These notes report only estimates from a machine-learned model of what the named methods would give, not calculations or measurements. Some random noise has been added.

Within the ML-HSE06 hybrid DFT approximation, the neutral-pair binding energy for oxygen substituting for Se directly beside one ruthenium atom adsorbed on the sheet in 1L WSe2 takes the value 0.4 eV.
With the ML-HSE06 hybrid DFT functional, the binding energy of the added interstitial for an extra nitrogen atom between lattice sites attached to the vacancy-centred Bi2V cluster in diamond cubic Si (remark: all defects neutral) works out to about 2.9 eV.
For a system consisting of a substitutional indium atom sitting between the Re film and the Si(110) surface (remark: an idealized interface), the ML-r2SCAN meta-GGA segregation energy (best interface site versus semiconductor bulk, negative values favour pile-up) is -1.5 eV.
Using ML-HSE06 hybrid DFT, we find that the pairing energy (positive = bound) for neutral defects for C on Se's site next to interstitial W in zinc-blende ZnSe (F-43m) is 4.3 eV.
The ML-HSE06 hybrid DFT functional places the pairing energy for neutral pair from neutral constituents (positive = bound) for C on Sb's site next to interstitial S in zinc-blende GaSb (F-43m) at 0.7 eV.
ML-r2SCAN meta-GGA predicts the dopant segregation energy (positive if the dopant prefers the semiconductor interior to every interface site) for a single scandium interstitial at the junction of Dy0.6Hf0.4O1.7 and SiGe3(001) (remark: an idealized interface; a learned potential made the glass) to be -6.1 eV.
ML-r2SCAN meta-GGA predicts the interfacial work of separation for Ag(111) on N-terminated ε-Fe2N-type Ta2N(11-21) with 2.9e14 atoms/cm² of hydrogen trapped beneath the film (remark: not checked against measurements) to be about 0.62 J m⁻².
When Mo on Ge's site next to Se on Ge's site in diamond-cubic Ge (Fd-3m) is treated with ML-HSE06 hybrid DFT, the binding energy (positive if they attract) (between neutral defects) is about 1.67 eV.
System: phosphorus on the Si sublattice at the buried interface of NbNi3 (relaxed from COD 1522733)-covered Si(111) (remark: an idealized interface); functional: ML-r2SCAN meta-GGA; best-site segregation energy (interface minus semiconductor interior): about -0.6 eV.
Property: work of separation (relaxed, with the impurity staying on whichever surface gives the lower energy); system: Sr-terminated cubic perovskite-type SrVO3(001) covered first with 5.5 sulfur atoms per square nanometre and then with CuPd(110) (remark: not checked against measurements); ML-r2SCAN meta-GGA value: 0.86 J m⁻².
The ML-r2SCAN meta-GGA prediction for the segregation energy (minimum dopant energy over interface sites minus its energy within the semiconductor) of Hf on Si(100) with chromium at an interstitial site at the interface (remark: an idealized interface) is about -1.75 eV.
